These notes report only estimates from a machine-learned model of what the named methods would give, not calculations or measurements. Some random noise has been added.

Turning to germanium containing Se at a site normally held by Ge and a vacancy as nearest neighbours (remark: all defects neutral), the ML-estimated HSE06 binding energy amounts to about 2.2 eV.
For the first-neighbour pair formed by Br occupying one Si site and an interstitial H atom in Si (remark: all defects neutral), we find the ML-estimated HSE06 pairwise binding energy to be 2.11 eV.
The short answer is that the ML-estimated HSE06 defect-defect binding energy for the first-neighbour pair formed by an extra Pd atom between lattice sites and an interstitial O atom in silicon (remark: all defects neutral) is about 0.42 eV.
The ML-estimated HSE06 data give the complex binding energy (sum of the two neutral formation energies minus that of the neutral pair) for a complex of interstitial Cu and the Hf interstitial at nearest-neighbour separation in silicon as about 0.6 eV.
We consider interstitial N bound to the SnV cluster in germanium (remark: all defects neutral), for which the ML-estimated HSE06 interstitial-to-cluster binding energy is 3.08 eV.
The ML-estimated HSE06 number for the defect binding energy (pair and separate parts all uncharged, positive means bound) of an interstitial vanadium atom and substitutional Pt in adjacent positions in the silicon lattice is 2.2 eV.
ML-estimated HSE06 puts the neutral-pair binding energy (positive when the pair is more stable than its separate neutral parts) for the nearest-neighbour configuration of H on the Si sublattice and a single S atom replacing Ge in SiGe (F-43m) at about 2.9 eV.
Note that the ML-estimated HSE06 binding energy of the added interstitial for an extra B atom between lattice sites attached to a single BiV defect in silicon (remark: all defects neutral) is 6.03 eV.
Result for Sb substituting for Ge and a single Au interstitial on neighbouring sites in germanium (remark: all defects neutral), ML-estimated HSE06 level, pairwise binding energy: about 0.4 eV.
Q: What is the ML-estimated HSE06 binding energy (drop in energy from two distant neutral defects to one neutral pair) for the nearest-neighbour pair of Ag at a site normally held by Si and a single Li atom replacing Si in SiGe, ordered as zinc blende (the real alloy is random)? A: 0.3 eV.
Evaluating the capture energy (drop in energy on adding one neutral interstitial to the neutral cluster) for interstitial Hf bound to a vacancy whose nearest neighbours include one Sb in silicon with ML-estimated HSE06 gives 3.16 eV.
